# Approximate values from a learned model

## TaAg2Al (I-42m)
ML-DFT-r2SCAN results
abs. cross section per particle volume (small sphere in water, 400–700 nm): 15.4 μm²/μm³

## orthorhombic Si₂SnY₆ (Fmm2, orthorhombic)
ML-DFT-r2SCAN results
abs. cross section per particle volume (small sphere in water, 400–700 nm): 17.6 μm²/μm³

## rhombohedral Co₄HfPd₃ (R3̄m, rhombohedral)
ML-DFT-r2SCAN results
abs. cross section per particle volume (small sphere in water, 400–700 nm): 13.3 μm²/μm³

## cubic BNi₂Pd₆ (Fm3̄m, cubic)
ML-DFT-r2SCAN results
abs. cross section per particle volume (small sphere in water, 400–700 nm): 18.4 μm²/μm³

## trigonal Ga₂MgPt₂ (P3̄m1, trigonal)
ML-r²SCAN+rVV10 results
abs. cross section per particle volume (small sphere in water, 400–700 nm): 19.1 μm²/μm³

## monoclinic Ag₂Au₁₀Na₉Pd₃Si₁₁ (C2/m, monoclinic)
ML-DFT-r2SCAN results
abs. cross section per particle volume (small sphere in water, 400–700 nm): 19.9 μm²/μm³

## Ca3Y3Sc2Bi (Imm2)
ML-DFT-r2SCAN results
abs. cross section per particle volume (small sphere in water, 400–700 nm): 24.7 μm²/μm³

## YTh3V2Pt4Rh2 (Cm)
ML-DFT-r2SCAN results
abs. cross section per particle volume (small sphere in water, 400–700 nm): 13.3 μm²/μm³

## trigonal As₂CIIn₄ (P3̄m1, trigonal)
ML-DFT-r2SCAN results
abs. cross section per particle volume (small sphere in water, 400–700 nm): 7.27 μm²/μm³

## orthorhombic Au₁₀BaSi₂ (Fmmm, orthorhombic)
ML-DFT-r2SCAN results
abs. cross section per particle volume (small sphere in water, 400–700 nm): 20.1 μm²/μm³

## orthorhombic Ca₅Mg₂Sn (Cmmm, orthorhombic)
ML-DFT-r2SCAN results
abs. cross section per particle volume (small sphere in water, 400–700 nm): 34.9 μm²/μm³

## triclinic Co₄FeNi₇ (P1̄, triclinic)
ML-DFT-r2SCAN results
abs. cross section per particle volume (small sphere in water, 400–700 nm): 12.8 μm²/μm³